Machine-learning estimates:

When BiMg2V3O12 (C2/c) is calculated with ML-r²SCAN+U, the bulk modulus is 83 GPa.

We ran ML-r²SCAN+rVV10 on NaMgCl4 (P2/c) and found that its bulk modulus is 24.0 GPa.

When Zr8Ag16MoSe7O48 (P2_1, No. 4) is calculated with ML-r²SCAN+rVV10, the bulk modulus is 104 GPa.

When Mg11Pd4B25 (P-3m1, No. 164) is calculated with ML-r2SCAN, the bulk modulus is 156 GPa.

We ran ML-r2SCAN on Ni3Ga5 (C2/m, No. 12) and found that its bulk modulus is 135 GPa.

When Ni3AuGe (R-3m, No. 166) is calculated with ML-r2SCAN, the bulk modulus is 174 GPa.

We ran ML-r²SCAN+U+rVV10 on Pu3MoO9 (Cmmm, No. 65) and found that its bulk modulus is 163 GPa.

When Y2MgPoIr2Pb (Immm) is calculated with ML-r²SCAN+rVV10, the bulk modulus is 90 GPa.

We ran ML-r2SCAN on Ca2Fe4Si3C (Fddd, No. 70) and found that its bulk modulus is 97 GPa.

When CsC7Ge3 (Pc, No. 7) is calculated with ML-r²SCAN+rVV10, the bulk modulus is 68 GPa.

We ran ML-r2SCAN on La2CaPd4Si3 (P-4m2, No. 115) and found that its bulk modulus is 102 GPa.

When AcMgAgP2 (P3m1, No. 156) is calculated with ML-r2SCAN, the bulk modulus is 71 GPa.